Q: What does ML-r2SCAN give for Ba2Ca3Zn2 (space group Cmmm)?
A: The bulk modulus is 17.4 GPa.